A fitted model's guesses for possibly hypothetical materials:

According to ML-r2SCAN, AuBiS2 (#166) (at 300 K) has a median phonon scattering time for heat-carrying modes of 21.9 ps.